Properties predicted by machine learning for real and hypothetical materials (not simulated directly)

ML-HSE06 + SOC run on In0.125Al0.625Ga0.25N/In0.1875Al0.3125Ga0.5N interface grown on GaN(0001) (remark: this method failed a lab check) finished: hole barrier from the first layer into the second = -0.27 eV
ML-r2SCAN+rVV10 with HSE06 band edges run on CsGeI3 (11-20)/Cu3VSe4 (110) heterojunction finished: valence offset (film less substrate) = -0.17 eV
ML-r²SCAN run on FeMnYO4 (Pnma, No. 62) finished: bulk modulus = 142 GPa
ML-HSE run on KAs4O6Br(30-31) slab (P6/mmm, No. 191), from the bulk band edges finished: ionization potential = 6.46 eV
ML-r²SCAN run on PdSn8NiIn2Sr3 (P4/mmm, No. 123) finished: estimated band gap = 0.00 eV
an ML model of a dielectric-dependent hybrid + SOC run on β-(AlxGa1−x)2O3 (x = 0.375)/β-(AlxIn1−x)2O3 (x = 0.75) interface grown on β-Al1.25In0.5Ga0.25O3(−201) (remark: this method failed a lab check) finished: electron barrier from the first layer into the second = 0.47 eV
ML-r²SCAN run on Ga3ThMg2 (R-3m, No. 166) finished: formation energy = -0.35 eV per atom
ML-r²SCAN run on largely disordered ZnZr on a-ZrO2, interfacial oxygen 7 nm⁻² (remark: a learned potential made the glass) finished: unrelaxed work of separation = 3.81 J/m²
ML-r2SCAN+rVV10 run on FeSr3As3 (Pnma, No. 62) finished: mean electron effective mass = 3.9 electron masses
ML-r2SCAN+rVV10 run on bilayer CuTe2Sb (remark: this method failed a lab check) finished: work of separation = 0.363 J/m²
ML-r2SCAN+rVV10 run on glassy Te0.51Sb0.43Ge0.06 (remark: a learned potential made the glass) finished: Young's modulus = 21.9 GPa
ML-r²SCAN run on Mn4CaO8 (P2_1/c, No. 14) finished: electronic permittivity = 5.49
ML-r2SCAN+U run on Li2Ni3AsO8 (R-3) finished: formation energy = -1.43 eV per atom
ML-r2SCAN+rVV10 run on TiCs2P2 (P2_1, No. 4) finished: mean electron effective mass = 1.47 electron masses
ML-r²SCAN run on Sb3Rh on a-SiO2 (remark: a learned potential made the glass; this method failed a lab check) finished: effective work function = 4.48 eV
ML-HSE run on Ba2Ge5Ti3O18 (P6_3, No. 173) finished: estimated band gap = 5.06 eV